Compound & Symmetry & Functional & Hole mass (in the ab plane) [m_e] \\
\hline
KAgOsCl$_6$ & P312, trigonal & ML-r²SCAN+rVV10 & 6 \\
RbLiF2 & R-3m & ML-DFT-r2SCAN & 6 \\
FrAs$_4$O$_6$Br & P6/mmm, hexagonal & ML-r²SCAN+rVV10 & 1.0 \\
AgCaAlH6 & P-31c & ML-DFT-r2SCAN & 0.9 \\
Ba$_2$AgP & R3m, rhombohedral & ML-r²SCAN+rVV10 & 4 \\
K$_4$Li$_{10}$PoH$_{12}$N$_8$ & P4$_2$/m, tetragonal & ML-DFT-r2SCAN & 7 \\
ordered Cs$_{2.75}$Li$_{0.25}$MnO$_4$ & I$\bar{4}$2m, tetragonal & ML-r²SCAN+U & 18 \\
GeO & P6$_3$mc, hexagonal & ML-r²SCAN+rVV10 & 1.6 \\
Ac3Rh2CrO9 & P-3m1 & ML-r²SCAN+U & 3 \\
NaScS$_2$ & R$\bar{3}$m, rhombohedral & ML-r²SCAN+rVV10 & 0.5 \\
Mn$_2$Fe$_3$V(AsO$_4$)$_6$ & R3, rhombohedral & ML-r²SCAN+U & 10 \\
YAg$_5$F$_8$ & I$\bar{4}$m2, tetragonal & ML-DFT-r2SCAN & 6 \\